| Crystal | Symmetry | Functional | Modulus of rigidity (G) [GPa] |
|---|---|---|---|
| ZrRhPt | P63/mmc | ML-r²SCAN | 44.9 |
| PbSnS2 | P21/c | ML-r2SCAN+rVV10 | 18.9 |
| PdSn7Pt8O32 | C2, no. 5 | ML-r²SCAN | 93 |
| Hf6ZrSb2 | P1, no. 1 | ML-r²SCAN | 51 |
| CaPtAl9 | P63/mmc, no. 194 | ML-r²SCAN | 34.0 |
| Tm4Te2S3 | P-3m1, no. 164 | ML-r²SCAN | 21.4 |
| Ca2Pd3Ga4In | Cm, no. 8 | ML-r²SCAN | 23.6 |
| MgBi2HfTe6 | I41/amd, no. 141 | ML-r2SCAN+rVV10 | 18.6 |
| Y3Mg3ZnGa2Ag5 | Amm2 | ML-r²SCAN | 30.9 |
| CaGa2O4 | P2/m, no. 10 | ML-r²SCAN | 71 |
| Pb5Zr2Ti3O15 | Cm, no. 8 | ML-r²SCAN | 46.3 |
| SrPdBi2 | Cmcm | ML-r2SCAN+rVV10 | 15.7 |
| Ga37N35 | P3m1 | ML-r²SCAN | 107 |
| ZrMn2 | R-3m, no. 166 | ML-r²SCAN | 74 |
| Nb5Al15Ga14Ag3Mo | C2/m, no. 12 | ML-r²SCAN | 77 |
| HfZr11Nb7NiC18 | P-1 | ML-r²SCAN | 169 |